Learned estimates of DFT results for real and hypothetical materials (not first-principles results)

hexagonal La1 Pb2 S1 Se4 Sn1 Tl1 [No. 186], (21-30) slab by an ML model of the study of adsorption in HSE06+D4 (starting from r2SCAN+rVV10's structures) => adsorption energy of S by HSE06+D4 0.02 eV
Ni2TaIn [Fm-3m], (110) surface by ML-RPBE => adsorption energy of H by RPBE -0.66 eV